Neural-network predictions

When AgBr(100) (Fm3̄m)/W(110) (Im3̄m), lattice match 2 is calculated with ML-r²SCAN+rVV10 (remark: this method failed a lab check), the work of separation is 2.04 J/m².
When F-43m SiC(110) on I-42m Cu2WS4(001) is calculated with ML-r²SCAN+rVV10 (remark: this method failed a lab check), the work of separation is 0.59 J/m².
We ran ML-r²SCAN+rVV10 on As(0001) (R3̄m)/Sr₂Nb₂O₇(010) (Cmc2₁) (remark: this method failed a lab check) and found that its work of separation is 0.34 J/m².
When Cs₂HgO₂(001) (I4/mmm)/MgAl₂O₄(111) (Fd3̄m) is calculated with ML-r²SCAN+rVV10 (remark: this method failed a lab check), the work of separation is 1.79 J/m².